Surrogate-model predictions

estimated HSE06 run on monoclinic HfO2, interstitial Mn atom and Nb at a site normally held by Hf side by side finished: defect-pair binding energy for Nb_Hf(+1) + Mn_i(+3) → Nb_Hf–Mn_i(+4) = -0.34 eV